- Rb2Na2Fe2F9 [Pm]: ML-r2SCAN+U and HSE06 εs 8.1
- Cs2UH2SeO8 (001) [Cm], from the bulk band edges: ML-HSE06 ionization energy 6.90 eV
- RuP2 [P4/mmm]: ML-HSE06 predicted Eg 0.04 eV
- HgBeS2 (010) [Pna2_1], from the bulk band edges: ML-r2SCAN ionization energy 6.21 eV
- Ni2Ge3O8 [C2/m]: ML-r2SCAN+U (remark: without LO-TO splitting) maximum zone-center phonon frequency (no LO-TO splitting) 747 cm^-1
- Na2Mo2O7 [P21/c]: ML-r2SCANh εs 9.5
- Ni2SeO4 (111) [Fddd]: ML-r2SCAN+rVV10 surface energy per unit area 0.67 J/m2
- KGeBr4F17 (10-14) [R3c]: ML-r2SCAN+rVV10 ionization energy 8.56 eV